# Output of a DFT surrogate for real and hypothetical materials (not simulated directly)

ML-DFT (r2SCAN) predicts that glassy Si$_{22.1}$Ta$_{9.3}$La$_{4.3}$O$_{45}$N$_{19.3}$ (remark: a learned potential made the glass) has an energy of formation per atom of -2.38 eV/atom. ML-r²SCAN+D3 predicts that Te₀.₆₈Si₀.₂₁Sb₀.₁₁ glass (remark: a learned potential made the glass) has an energy of formation per atom of 0.02 eV/atom. ML-DFT (r2SCAN) predicts that glassy Y$_{17.7}$Sc$_{10.4}$Si$_{7.3}$Al$_{3.1}$O$_{61.5}$ (remark: a learned potential made the glass) has an energy of formation per atom of -3.47 eV/atom. ML-DFT (r2SCAN) predicts that glassy Y$_{20.2}$Si$_{16.5}$O$_{63.3}$ (remark: a learned potential made the glass) has an energy of formation per atom of -3.42 eV/atom. ML-DFT (r2SCAN) gives amorphous Ta42Si36La22 oxynitride with 10% N (remark: a learned potential made the glass) an energy of formation per atom of -2.93 eV/atom. ML-DFT (r2SCAN) gives glassy Sr$_{40}$Si$_{8.8}$O$_{38.4}$N$_{12.8}$ (remark: a learned potential made the glass) an energy of formation per atom of -2.33 eV/atom. ML-DFT (r2SCAN) predicts that amorphous Al53Si47 oxynitride with 14% N (remark: a learned potential made the glass) has an energy of formation per atom of -2.71 eV/atom. ML-r²SCAN+D3 predicts that amorphous Ge31Si34Se35 (remark: a learned potential made the glass) has an energy of formation per atom of -0.12 eV/atom. ML-DFT (r2SCAN) predicts that glassy Si$_{27.8}$Y$_{5.8}$Ti$_{2.5}$O$_{53}$N$_{10.9}$ (remark: a learned potential made the glass) has an energy of formation per atom of -2.70 eV/atom. ML-DFT (r2SCAN) predicts that amorphous Ga77Sc16Ti7 oxide (remark: a learned potential made the glass) has an energy of formation per atom of -2.51 eV/atom. ML-DFT (r2SCAN) gives amorphous Si52La34Al14 oxide (remark: a learned potential made the glass) an energy of formation per atom of -3.25 eV/atom. ML-DFT (r2SCAN) predicts that glassy Si$_{20.2}$La$_{13.1}$Ta$_{4.1}$O$_{47.6}$N$_{15}$ (remark: a learned potential made the glass) has an energy of formation per atom of -2.74 eV/atom. ML-DFT (r2SCAN) predicts that glassy Si$_{22.9}$Al$_{10.4}$La$_{6.8}$O$_{36.5}$N$_{23.4}$ (remark: a learned potential made the glass) has an energy of formation per atom of -2.34 eV/atom. ML-DFT (r2SCAN) gives glassy Ti$_{14.6}$La$_{13.1}$Si$_{7.8}$O$_{64.5}$ (remark: a learned potential made the glass) an energy of formation per atom of -3.30 eV/atom. ML-DFT (r2SCAN) predicts that amorphous Ta51Al49 oxynitride with 27% N (remark: a learned potential made the glass) has an energy of formation per atom of -2.42 eV/atom. ML-DFT (r2SCAN) gives amorphous Al80La18As2 oxide (remark: a learned potential made the glass) an energy of formation per atom of -3.23 eV/atom.